Machine-learning estimates

ML-r2SCAN run on B₁₀Fe₅Mn₄ [#65] finished: modulus of rigidity = 169 GPa
ML-r2SCAN run on Ir₉Sc₂Ta [#123] finished: modulus of rigidity = 156 GPa
ML-r2SCAN+rVV10 run on Au₂LaS₂ [#164] finished: modulus of rigidity = 13.0 GPa
ML-r2SCAN run on Co₂GaRu [#97] finished: modulus of rigidity = 68 GPa
ML-r2SCAN run on As₈BaBe₈Mg₃O₃₂ [#1] finished: modulus of rigidity = 56 GPa
ML-r2SCAN run on Cr₃K₂Pt₃Se₆ [#43] finished: modulus of rigidity = 14.5 GPa
ML-r2SCAN run on Sc2HoC2 [P-3m1] finished: modulus of rigidity = 46.0 GPa
ML-r2SCAN run on AlCaMo₆O₁₀Sc₂ [#119] finished: modulus of rigidity = 82 GPa
ML-r2SCAN run on Ag₂AlRu₈Si₅ [#123] finished: modulus of rigidity = 97 GPa
ML-r2SCAN+rVV10 run on As₂SeSn₄ [#129] finished: modulus of rigidity = 28.2 GPa
ML-r2SCAN+rVV10 run on Pt2TaO2S4 [Cm] finished: modulus of rigidity = 29.1 GPa
ML-r2SCAN run on BiSbZn [#12] finished: modulus of rigidity = 13.8 GPa